We used a machine-learned model to estimate what the named method would give for every value below; these are not calculations or measurements. Some random noise has been added.

If ML-predicted HSE06 is used for Ge containing Cu on the Ge sublattice and Br on a host lattice site as nearest neighbours, the resulting pair stabilization energy (energy saved by combining two neutral defects into a neutral complex) is about 2.1 eV.
Evaluating the capture energy (drop in energy on adding one neutral interstitial to the neutral cluster) for the complex formed when the Cu_i defect joins a vacancy decorated with two Sb on adjacent substitutional sites in germanium with ML-predicted HSE06 gives 3.02 eV.
At the ML-predicted HSE06 level, the trap binding energy (last interstitial only, all species neutral, positive if trapped) for an interstitial Cu atom attached to the dopant-decorated vacancy C4V in Ge is 3.1 eV.
Entry for the complex formed when one N atom in an interstitial position joins a vacancy whose nearest neighbours include one As in silicon: ML-predicted HSE06 incremental binding energy (separate cluster and interstitial minus the combined complex, all neutral) = about 4.21 eV.
For the nearest-neighbour configuration of a single C atom replacing Ge and Ta on the Ge sublattice in Ge (Fd-3m), the pair dissociation energy (energy needed to split the neutral pair into isolated neutral defects) expected from ML-predicted HSE06 is 0.9 eV.
Method: ML-predicted HSE06; property: total vacancy-dopant binding energy; structure: a complex of one vacancy and two In and two Be on adjoining lattice sites in Ge (remark: all defects neutral); value: 3.03 eV.
The trap binding energy (last interstitial only, all species neutral, positive if trapped) that ML-predicted HSE06 assigns to the complex formed when an interstitial C atom joins a vacant site bordered by two Bi in substitutional positions in silicon is 3.01 eV.
Note on the defect in Ge (Fd-3m) made by adding a single Ru interstitial to a vacancy decorated with two Sn on adjacent substitutional sites: neutral-interstitial binding energy with ML-predicted HSE06 is 3.0 eV.
The ML-predicted HSE06 number for the interstitial detachment energy (cost of moving the added interstitial far from the cluster, all species neutral) of the vacancy-dopant cluster P2V in germanium with the B interstitial attached is 4.71 eV.
What does ML-predicted HSE06 give for the pair stabilization energy (energy saved by combining two neutral defects into a neutral complex) of the first-neighbour pair formed by an interstitial Hf atom and a single Cr interstitial in SiGe, ordered as zinc blende (the real alloy is random)? 1.2 eV.
The value we adopt for the ML-predicted HSE06 binding energy (drop in energy from two distant neutral defects to one neutral pair) of the nearest-neighbour configuration of the Zr_Si substitutional defect and Pt substituting for Si in SiGe (F-43m) is 1.0 eV.
